Estimated by a model fitted to DFT

According to surrogate HSE06, a defect pair of the nitrogen interstitial and a lanthanum-for-hafnium substitution in monoclinic HfO2 (P2_1/c) (remark: shallow levels aren't counted) has a trap level E_t − E_v (3+/2+) of 0.31 eV. At the ML-predicted HSE06 level, a defect pair of a phosphorus-for-scandium substitution and a chlorine-for-oxygen substitution in bixbyite O3Sc2 (remark: shallow levels aren't counted) shows a trap level E_t − E_v (1-/3-) of 4.92 eV. At the ML-HSE06 level, a defect pair of the chromium interstitial and a lanthanum-for-aluminum substitution in α-Al2O3 (remark: shallow levels aren't counted) shows a trap level E_t − E_v (4+/3+) of 0.02 eV. According to ML-predicted HSE06, a defect pair of the cobalt interstitial and a zirconium-for-aluminum substitution in AlN (remark: shallow levels aren't counted) has a trap level E_t − E_v (1-/2-) of 5.58 eV. According to ML-HSE06, a defect pair of the manganese interstitial and a titanium-for-zinc substitution in OZn (remark: shallow levels aren't counted) has a trap level E_t − E_v (2+/1+) of 1.98 eV. According to ML-HSE06, a defect pair of a missing silicon atom and a tin-for-silicon substitution in alpha-quartz O2Si (remark: shallow levels aren't counted) has a trap level E_t − E_v (0/1-) of 3.19 eV. According to estimated HSE06, C on Zr's site next to Ta on Zr's site in monoclinic ZrO2 (P21/c) (remark: shallow levels aren't counted) has a trap level E_t − E_v (3-/4-) of 4.91 eV. According to ML-estimated HSE06, a defect pair of boron at a substitutional site and silver at a substitutional site in C (Fd-3m) (remark: shallow levels aren't counted) has a trap level E_t − E_v (2-/3-) of 4.73 eV. According to ML-estimated HSE06, Li on Ga's site next to interstitial Cu in β-Ga2O3 (C2/m) (remark: shallow levels aren't counted) has a trap level E_t − E_v (2+/1+) of 0.38 eV. At the ML-HSE06 level, a defect pair of a sulfur-for-silicon substitution and a lithium-for-germanium substitution in zinc blende Si0.5Ge0.5 (chemically ordered alloy) (remark: shallow levels aren't counted) shows a trap level E_t − E_v (1+/0) of 0.14 eV. According to surrogate HSE06, a defect pair of the iron interstitial and the chlorine interstitial in Si (remark: shallow levels aren't counted) has a trap level E_t − E_v (2+/1+) of 0.14 eV. At the ML-predicted HSE06 level, a defect pair of the vanadium interstitial and a missing silicon atom in sinoite (N2OSi2) (remark: shallow levels aren't counted) shows a trap level E_t − E_v (1+/0) of 2.48 eV. At the surrogate HSE06 level, a defect pair of a tantalum-for-zirconium substitution and a carbon-for-oxygen substitution in ordered Hf0.5Zr0.5O2 (Pc) (chemically ordered alloy) (remark: shallow levels aren't counted) shows a trap level E_t − E_v (3-/5-) of 5.56 eV. According to ML-predicted HSE06, a defect pair of a rhenium-for-silicon substitution and a lutetium-for-silicon substitution in β-N4Si3 (remark: shallow levels aren't counted) has a trap level E_t − E_v (0/1-) of 3.42 eV. According to ML-estimated HSE06, a defect pair of a titanium-for-indium substitution and an indium antisite on the oxygen site in bixbyite In2O3 (Ia-3) (remark: shallow levels aren't counted) has a trap level E_t − E_v (1+/0) of 1.86 eV. At the ML-HSE06 level, a defect pair of a titanium-for-lanthanum substitution and a tellurium-for-oxygen substitution in hexagonal La2O3 (P-3m1) (remark: shallow levels aren't counted) shows a trap level E_t − E_v (5+/3+) of 1.12 eV.